Output of a DFT surrogate for real and hypothetical materials (not first-principles results).

We ran ML-r2SCAN+rVV10 on MgS2O6F2 (space group P-3) and found that its average electron effective mass is 0.63 m₀.
We ran ML-r2SCAN on orthorhombic CsBi3O4Cl2 (space group Amm2, orthorhombic) and found that its average electron effective mass is 0.54 m₀.
When orthorhombic CaLaAgTeS2 (space group Cmcm, orthorhombic) is calculated with ML-r2SCAN+rVV10, the average electron effective mass is 1.07 m₀.
When monoclinic Hg3ZrSe2Cl6 (space group P2_1/c, monoclinic) is calculated with ML-r2SCAN+rVV10, the average electron effective mass is 1.17 m₀.
We ran ML-r2SCAN+U on triclinic Sc3VFe2(NO3)6 (space group P-1, triclinic) and found that its average electron effective mass is 15.6 m₀.
When Li2TlGaSe4 (space group Cmm2) is calculated with ML-r2SCAN, the average electron effective mass is 0.246 m₀.
We ran ML-r2SCAN+U on triclinic Ba2Mn2ZnCo3Cu4F26 (space group P-1, triclinic) and found that its average electron effective mass is 12.8 m₀.
We ran ML-r2SCAN+rVV10 on triclinic C5H18In9N (space group P-1, triclinic) and found that its average electron effective mass is 0.59 m₀.
We ran ML-r2SCAN+rVV10 on trigonal Zr3Mo4Se14 (space group P312, trigonal) and found that its average electron effective mass is 1.45 m₀.
We ran ML-r2SCAN on monoclinic NaSb(AsO4)2 (space group C2/m, monoclinic) and found that its average electron effective mass is 0.55 m₀.
We ran ML-r2SCAN+U on monoclinic Mg2Al2CrSbO8 (space group Cm, monoclinic) and found that its average electron effective mass is 2.08 m₀.
When Rb3Ce2ScS6 (space group C2/m) is calculated with ML-r2SCAN, the average electron effective mass is 1.15 m₀.
When orthorhombic Ba3La4Bi6O18 (space group Pmm2, orthorhombic) is calculated with ML-r2SCAN, the average electron effective mass is 0.55 m₀.
When YAgGe2P4S12O2 (space group P21/c) is calculated with ML-r2SCAN, the average electron effective mass is 2.23 m₀.
We ran ML-r2SCAN on hexagonal Sm3MnBS7 (space group P6_3, hexagonal) and found that its average electron effective mass is 2.09 m₀.
We ran ML-r2SCAN+U on monoclinic NiMn2O6 (space group C2/m, monoclinic) and found that its average electron effective mass is 1.74 m₀.